interface between CuZn(110) and baddeleyite-structured ZrO2(−111) / ML-r2SCAN+rVV10 (remark: this method failed a lab check) / ideal work of separation: 0.86 J/m2
interface between Hf(0001) and GaPO4(01−12) / ML-r2SCAN+rVV10 (remark: this method failed a lab check) / ideal work of separation: 2.80 J/m2
interface between Na(110) and Ta2O5(110) / ML-r2SCAN+rVV10 (remark: this method failed a lab check) / ideal work of separation: 1.17 J/m2
interface between Al3Sc(111) and NaCl(110) / ML-r2SCAN+rVV10 (remark: this method failed a lab check) / ideal work of separation: 0.43 J/m2
interface between Ce(001) and Sc2Si2O7(111) / ML-r2SCAN+rVV10 (remark: this method failed a lab check) / ideal work of separation: 1.51 J/m2
interface between Cu(001) and Ti-terminated Ti2SC(0001) / ML-r2SCAN+rVV10 (remark: this method failed a lab check) / ideal work of separation: 4.10 J/m2
interface between Al(001) and KTaO3(110) / ML-r2SCAN+rVV10 (remark: this method failed a lab check) / ideal work of separation: 1.05 J/m2
interface between Au(111) and Ti-terminated Ti2SnC(0001) / ML-r2SCAN+rVV10 (remark: this method failed a lab check) / ideal work of separation: 4.35 J/m2
interface between Cu(001) and MoO3(100) / ML-r2SCAN+rVV10 (remark: this method failed a lab check) / ideal work of separation: 1.05 J/m2
interface between Ca(111) and ThO2(110) / ML-r2SCAN+rVV10 (remark: this method failed a lab check) / ideal work of separation: 1.19 J/m2
interface between Pd(001) and SnO(001) / ML-r2SCAN+rVV10 (remark: this method failed a lab check) / ideal work of separation: 2.36 J/m2
interface between Pt(001) and CoSi2(111) / ML-r2SCAN+rVV10 (remark: this method failed a lab check) / ideal work of separation: 4.64 J/m2